Machine-learning estimates, not calculations

{"formula": "zinc-blende CdTe", "case": "Be at a site normally held by Cd immediately neighbouring the C_Te substitutional defect", "xc": "ML-predicted HSE06", "remark": "shallow levels aren't counted", "0/-2 level relative to the VBM [eV]": 0.56}
{"formula": "monoclinic HfO2", "sg": "P21/c", "case": "V_Hf-N_i pair", "xc": "ML-HSE06", "remark": "shallow levels aren't counted", "thermodynamic -3/-5 level above the valence band [eV]": 4.25}
{"formula": "beta-Si3N4", "sg": "P63/m", "case": "I occupying one N site with the Cr_i defect as its nearest neighbour", "xc": "ML-predicted HSE06", "remark": "shallow levels aren't counted", "transition level for +3/+2 relative to the VBM [eV]": 1.76}
{"formula": "HfZrO4", "sg": "Pc", "case": "first-neighbour pair formed by Y on the Zr sublattice and O at an interstitial site, an ordered alloy", "xc": "surrogate HSE06", "remark": "shallow levels aren't counted", "+1/-1 thermodynamic level (from VBM) [eV]": 1.15}
{"formula": "wurtzite ZnO", "case": "nearest-neighbour configuration of the Ca_Zn substitutional defect and Na at a site normally held by Zn", "xc": "surrogate HSE06", "remark": "shallow levels aren't counted", "ε(0/-1) referenced to the valence band edge [eV]": 0.15}
{"formula": "HfSiO4", "sg": "I41/amd", "case": "In substituting for Si and a single Si atom replacing Hf side by side", "xc": "ML-predicted HSE06", "remark": "shallow levels aren't counted", "ε(-1/-2) above the valence band maximum [eV]": 5.55}
{"formula": "silicon", "case": "Bi-on-Si substitution directly beside an extra Cl atom between lattice sites", "xc": "estimated HSE06", "remark": "shallow levels aren't counted", "ε(+2/0) above the valence band maximum [eV]": 0.61}
{"formula": "wurtzite GaN", "sg": "P63mc", "case": "Mn_Ga-Nb_Ga complex", "xc": "ML-HSE06", "remark": "shallow levels aren't counted", "transition level above valence band (+2/+1) [eV]": 0.71}
{"formula": "zinc-blende GaAs", "case": "Fe_i-Li_i pair", "xc": "surrogate HSE06", "remark": "shallow levels aren't counted", "transition level above valence band (+2/+1) [eV]": 0.42}
{"formula": "ceria (CeO2)", "sg": "Fm-3m", "case": "B on Ce's site next to Cl on O's site", "xc": "ML-HSE06", "remark": "shallow levels aren't counted", "thermodynamic 0/-1 level above the valence band [eV]": 3.29}
{"formula": "cubic BAs", "sg": "F-43m", "case": "first-neighbour pair formed by an empty B lattice site and Sn on the B sublattice", "xc": "ML-estimated HSE06", "remark": "shallow levels aren't counted", "transition level above valence band (-1/-2) [eV]": 1.24}
{"formula": "α-quartz SiO2", "case": "Zr-on-Si substitution in the first coordination shell of one Be atom in an interstitial position", "xc": "estimated HSE06", "remark": "shallow levels aren't counted", "energy of the +1/0 transition above the valence band top [eV]": 4.85}
{"formula": "wurtzite AlN", "case": "complex of zirconium in place of one aluminum atom and interstitial nickel", "xc": "surrogate HSE06", "remark": "shallow levels aren't counted", "thermodynamic charge transition level (+1/0) from the valence band [eV]": 4.31}
{"formula": "rutile SnO2", "case": "1NN complex of a single Zr atom replacing Sn with one Sn atom in place of a host O atom", "xc": "surrogate HSE06", "remark": "shallow levels aren't counted", "+2/+1 thermodynamic level (from VBM) [eV]": 2.18}
{"formula": "diamond", "case": "one Ag atom in place of a host C atom directly beside Al at a site normally held by C", "xc": "surrogate HSE06", "remark": "shallow levels aren't counted", "location of ε(0/-1) above the valence band edge [eV]": 2.13}
{"formula": "anatase TiO2", "case": "Ca_Ti-Li_Ti complex", "xc": "estimated HSE06", "remark": "shallow levels aren't counted", "-3/-5 level relative to the VBM [eV]": 1.95}
{"formula": "hexagonal La2O3", "case": "1NN complex of a single Cl interstitial with interstitial H", "xc": "ML-estimated HSE06", "remark": "shallow levels aren't counted", "transition level above valence band (0/-2) [eV]": 3.61}
{"formula": "4H-SiC", "case": "Sn-for-Si substitution neighboring a vanadium interstitial", "xc": "ML-predicted HSE", "remark": "shallow levels aren't counted", "transition level above valence band (+2/+1) [eV]": 1.42}
{"formula": "alpha-Al2O3", "sg": "R-3c", "case": "Al on O's site next to I on O's site", "xc": "estimated HSE06", "remark": "shallow levels aren't counted", "E(0/-2) − E_VBM [eV]": 7.4}
{"formula": "rhombohedral LaAlO3", "case": "Mn_La-Mn_i complex", "xc": "ML-predicted HSE06", "remark": "shallow levels aren't counted", "transition level above valence band (+3/+2) [eV]": 1.57}
{"formula": "beta-Ga2O3", "sg": "C2/m", "case": "P_O-Co_i complex", "xc": "estimated HSE06", "remark": "shallow levels aren't counted", "transition level above valence band (+3/+2) [eV]": 1.91}
{"formula": "monoclinic ZrO2", "sg": "P21/c", "case": "Hf occupying one Zr site paired with Ba substituting for Zr at nearest-neighbour distance", "xc": "ML-HSE06", "remark": "shallow levels aren't counted", "position of the 0/-2 level above the VBM [eV]": 1.59}
{"formula": "germanium", "case": "Bi replacing a Ge atom next to a Pd atom occupying a Ge site", "xc": "estimated HSE06", "remark": "shallow levels aren't counted", "transition level above valence band (0/-1) [eV]": 0.37}
{"formula": "zinc-blende GaP", "case": "nearest-neighbor pair of a P vacancy and a Se_P substitution", "xc": "surrogate HSE06", "remark": "shallow levels aren't counted", "E(+2/0) − E_VBM [eV]": 0.79}
{"formula": "2H-MoS2", "case": "complex formed by substitutional Sn on the Mo site and vanadium at an interstitial site", "xc": "surrogate HSE06 hybrid DFT", "remark": "shallow levels aren't counted", "(+/0) level relative to the valence band maximum [eV]": 0.03}
{"formula": "2H-WS2", "sg": "P63/mmc", "case": "Nb_W-P_S complex", "xc": "ML-HSE06", "remark": "shallow levels aren't counted", "transition level above valence band (-1/-2) [eV]": 0.85}
{"formula": "Si2N2O", "sg": "Cmc21", "case": "interstitial H next to interstitial Na", "xc": "ML-predicted HSE06", "remark": "shallow levels aren't counted", "thermodynamic 0/-2 level above the valence band [eV]": 6.22}
{"formula": "zircon, ZrSiO4", "case": "N on the O site paired with Ti substituting for Si", "xc": "estimated HSE06", "remark": "shallow levels aren't counted", "-1/-2 ionization level above the VBM [eV]": 5.81}
{"formula": "Cu2O", "sg": "Pn-3m", "case": "complex of one Mg atom in place of a host Cu atom and the Sr-on-Cu substitution at nearest-neighbour separation", "xc": "ML-HSE06", "remark": "shallow levels aren't counted", "+2/0 thermodynamic level (from VBM) [eV]": 1.21}
{"formula": "In0.5Ga0.5As, with In and Ga in alternate (001) planes (the real alloy is mostly random)", "case": "As occupying one In site as a nearest neighbour of the W_In substitutional defect", "xc": "ML-HSE06", "remark": "shallow levels aren't counted", "ε(+3/+2) − E_V [eV]": 0.05}
{"formula": "alpha-quartz GeO2", "sg": "P3121", "case": "first-neighbour pair formed by Fe on the Ge sublattice and S on the O sublattice", "xc": "ML-HSE06", "remark": "shallow levels aren't counted", "(0/-1) level measured from the valence band maximum [eV]": 3.33}
{"formula": "fluorite CaF2", "case": "first-neighbour pair formed by C on the F sublattice and the Na-on-Ca substitution", "xc": "ML-estimated HSE06", "remark": "shallow levels aren't counted", "energy of the +2/+1 transition above the valence band top [eV]": 4.7}